# Estimates from a network trained on simulations for known or invented materials (not first-principles results)

[ML-r2SCAN+rVV10 with HSE06 band edges] V(100)/SiO2(001) (P41212) stack (remark: this method failed a lab check): electron barrier = 2.8 eV
[ML-r2SCAN+rVV10] melt-quenched amorphous 37Ga2O3–63ZrO2 (mol%) (remark: a learned potential made the glass): formation energy = -2.8 eV/atom
[ML-r2SCAN+rVV10] Gd3NbO7(010) on GdTaO4(010) (remark: this method failed a lab check): work of separation = 1.2 J/m²
[ML-r2SCAN with hybrid band edges] amorphous Sc0.8Tm0.2O1.09N0.27 on monolayer WSe2 (remark: a learned potential made the glass; this method failed a lab check; 4f levels left out): electron barrier = 2.1 eV
[ML-r2SCAN] Pd in Al at 500 K: free energy of segregation to grain boundaries = -0.4 eV
[ML-r2SCAN+rVV10 with HSE06 band edges] cubic CaCd3Se4 [P-43m], Va_Se center, at the chemical potential limit most favorable to the defect (remark: further charges may be stable): formation energy with Fermi level in mid gap = 1.4 eV
[ML-r2SCAN] rhombohedral Co3Pt2Cu3 [R3m]: energy of formation = -0.1 eV/atom
[ML-r2SCAN] triclinic Cs2LiVO4 [P1]: electronic permittivity by r2SCAN = 2.9